BaHf0.5Sn0.5O3/SrSnO3 on BaTiO3(001) / an ML model of a dielectric-dependent hybrid + SOC (remark: this method failed a lab check) / electron barrier from the first layer into the second: -2.58 eV
β-Al₀.₂₅In₀.₂₅Ga₁.₅O₃–β-(AlₓGa₁₋ₓ)₂O₃ (x = 0.25) heterointerface grown on β-Al₀.₂₅Ga₁.₇₅O₃(010) / an ML model of a dielectric-dependent hybrid + SOC (remark: this method failed a lab check) / electron barrier from the first layer into the second: 0.51 eV
β-AlInₓGa₁₋ₓO₃ (x = 0.5)–β-(AlₓGa₁₋ₓ)₂O₃ (x = 0.375) heterointerface grown on β-AlGaO₃(010) / an ML model of a dielectric-dependent hybrid + SOC (remark: this method failed a lab check) / electron barrier from the first layer into the second: 0.90 eV
SrZrₓSn₁₋ₓO₃ (x = 0.5)–KNbO₃ heterointerface grown on BiScO₃(001) / an ML model of a dielectric-dependent hybrid + SOC (remark: this method failed a lab check) / electron barrier from the first layer into the second: -3.23 eV
SrₓPb₁₋ₓZrO₃ (x = 0.5)–BaₓSr₁₋ₓZrO₃ (x = 0.5) heterointerface grown on SrZrO₃(001) / an ML model of a dielectric-dependent hybrid + SOC (remark: this method failed a lab check) / electron barrier from the first layer into the second: 0.04 eV
BaSnO3/KTaO3 on BaSnO3(001) / an ML model of a dielectric-dependent hybrid + SOC (remark: this method failed a lab check) / electron barrier from the first layer into the second: 0.81 eV
β-(AlₓGa₁₋ₓ)₂O₃ (x = 0.375)–β-AlGaO₃ heterointerface grown on β-Al₁.₂₅In₀.₅Ga₀.₂₅O₃(001) / an ML model of a dielectric-dependent hybrid + SOC (remark: this method failed a lab check) / electron barrier from the first layer into the second: 0.26 eV
SrZrO3/Sr0.5Ca0.5ZrO3 on SrTiO3(001) / an ML model of a dielectric-dependent hybrid + SOC (remark: this method failed a lab check) / electron barrier from the first layer into the second: 0.11 eV
SrₓPb₁₋ₓHfO₃ (x = 0.5)–PbZrₓHf₁₋ₓO₃ (x = 0.75) heterointerface grown on PrScO₃(001) / an ML model of a dielectric-dependent hybrid + SOC (remark: this method failed a lab check) / electron barrier from the first layer into the second: -1.03 eV
LaInO₃–SrHfO₃ heterointerface grown on SrHf₀.₇₅Ti₀.₂₅O₃(001) / an ML model of a dielectric-dependent hybrid + SOC (remark: this method failed a lab check) / electron barrier from the first layer into the second: 0.80 eV
BaTiO₃–PbSnₓTi₁₋ₓO₃ (x = 0.75) heterointerface grown on PbHf₀.₇₅Ti₀.₂₅O₃(001) / an ML model of a dielectric-dependent hybrid + SOC (remark: this method failed a lab check) / electron barrier from the first layer into the second: 0.65 eV
PbTiO₃–SrZrₓTi₁₋ₓO₃ (x = 0.75) heterointerface grown on SrTiO₃(001) / an ML model of a dielectric-dependent hybrid + SOC (remark: this method failed a lab check) / electron barrier from the first layer into the second: 0.99 eV
SrₓCa₁₋ₓHfO₃ (x = 0.5)–LaₓBi₁₋ₓScO₃ (x = 0.5) heterointerface grown on KTaO₃(001) / an ML model of a dielectric-dependent hybrid + SOC (remark: this method failed a lab check) / electron barrier from the first layer into the second: -1.24 eV
KNbO₃–BaₓSr₁₋ₓTiO₃ (x = 0.5) heterointerface grown on BaSnO₃(001) / an ML model of a dielectric-dependent hybrid + SOC (remark: this method failed a lab check) / electron barrier from the first layer into the second: 0.42 eV
KNbO₃–K₀.₅Na₀.₅Ta₀.₅Nb₀.₅O₃ heterointerface grown on YInO₃(001) / an ML model of a dielectric-dependent hybrid + SOC (remark: this method failed a lab check) / electron barrier from the first layer into the second: 0.38 eV
KNbO3/SrHf0.25Sn0.75O3 on SrTiO3(001) / an ML model of a dielectric-dependent hybrid + SOC (remark: this method failed a lab check) / electron barrier from the first layer into the second: 2.21 eV